A fitted model's guesses.

With an ML model of the study of adsorption in HSE06 (starting from r2SCAN's structures), we obtain for a (110)-oriented surface of Na₃PO₄ (Pmn2₁) an adsorption energy E_ads of NH₃ calculated with the HSE06 hybrid functional of -0.72 eV.
With an ML model of the study of adsorption in HSE06+D4 (starting from r2SCAN's structures), we obtain for a (010)-oriented surface of Sc₆Ir₅In (Immm) a HSE06-D4 adsorption energy of H₂O of -1.06 eV.
With ML-r2SCAN, we obtain for a (001)-oriented surface of Hf₂TcTl (P4/mmm) an energy of nitrogen adsorption with the regularized-restored SCAN (r²SCAN) functional of -3.16 eV.
With ML-RPBE, we obtain for a (103)-oriented surface of ZrW₂C₂ (Immm) an E_ads(H) from RPBE of -0.66 eV.
With ML-r2SCAN, we obtain for a (001)-oriented surface of W₃Ir₂Si₄ (C2) an energy of carbon adsorption with the regularized-restored SCAN (r²SCAN) functional of 1.85 eV.
Calculations on a (010)-oriented surface of Rh₅TcAs₁₂ (P1̄) with ML-r2SCAN yield an energy of sulfur adsorption with the regularized-restored SCAN (r²SCAN) functional of -0.40 eV.
With ML-r2SCAN, we obtain for a (111)-oriented surface of Ca₂YRh (Amm2) an energy of oxygen adsorption with the regularized-restored SCAN (r²SCAN) functional of -2.93 eV.
With ML-RPBE, we obtain for a (010)-oriented surface of MgIr₂In₂ (Immm) a ΔE_CO* (RPBE) of -1.66 eV.
Calculations on the (01-18) surface of Y2ZnAl3 (R-3m) with ML-RPBE yield an E_ads(H) from RPBE of -0.52 eV.
Calculations on the (11-26) surface of RhBi6 (R-3m) with ML-RPBE yield a ΔE_OH* (RPBE) of 0.38 eV.
With ML-RPBE, we obtain for a (105)-oriented surface of CoHf₂Nb₂Ni₁₄Te (I4mm) an E_ads(N) from RPBE of -0.65 eV.
Calculations on a (201)-oriented surface of AcCr₃NiGe₇ (Cmmm) with an ML model of the study of adsorption in HSE06 (starting from r2SCAN's structures) yield an energy of chlorine adsorption with the Heyd–Scuseria–Ernzerhof (HSE06) functional of -1.58 eV.
With ML-r2SCAN, we obtain for a (111)-oriented surface of CaPb₃ (Pm3̄m) an energy of oxygen adsorption with the regularized-restored SCAN (r²SCAN) functional of -0.03 eV.
Calculations on a (0001)-oriented surface of CuGePtS (P3̄m1) with an ML model of the study of adsorption in HSE06 (starting from r2SCAN's structures) yield an energy of hydrogen adsorption with the Heyd–Scuseria–Ernzerhof (HSE06) functional of 0.03 eV.
With ML-RPBE, we obtain for the (011) surface of MgAl3SiAs5 (C2221) an E_ads(H) from RPBE of -0.02 eV.
With ML-RPBE, we obtain for a (010)-oriented surface of BaAlIn₂ (Cmcm) an E_ads(H) from RPBE of 0.06 eV.
With ML-RPBE, we obtain for the (10-1) surface of Nb10Te5As4Pt5Se3 (C2/m) an E_ads(O) from RPBE of 0.38 eV.
Calculations on a (001)-oriented surface of MgAg₂Be (P4/mmm) with ML-RPBE yield a ΔE_CO* (RPBE) of -0.36 eV.
With ML-RPBE, we obtain for a (001)-oriented surface of C₁₄H₁₉ClO (P2₁/m) an E_ads(H) from RPBE of 0.82 eV.
Calculations on a (101̄1)-oriented surface of MgTa₂Ni₉ (R3̄m) with ML-r2SCAN yield an energy of oxygen adsorption with the regularized-restored SCAN (r²SCAN) functional of -1.53 eV.
Calculations on a (101)-oriented surface of BaSn₂O₅ (Cmmm) with an ML model of the study of adsorption in HSE06 (starting from r2SCAN's structures) yield an adsorption energy E_ads of OH calculated with the HSE06 hybrid functional of 1.17 eV.
Calculations on a (311)-oriented surface of Co₂₄OsRh₂₃ (Cm) with ML-RPBE yield an E_ads(Cl) from RPBE of -1.08 eV.
With an ML model of the study of adsorption in HSE06 (starting from r2SCAN's structures), we obtain for a (001)-oriented surface of BaPbTi₂O₆ (I4mm) an energy of fluorine adsorption with the Heyd–Scuseria–Ernzerhof (HSE06) functional of 0.69 eV.
With an ML model of the study of adsorption in HSE06 (starting from r2SCAN's structures), we obtain for the (111) surface of CeAl3 (Pm-3m) an energy of hydrogen adsorption with the Heyd–Scuseria–Ernzerhof (HSE06) functional of -0.49 eV.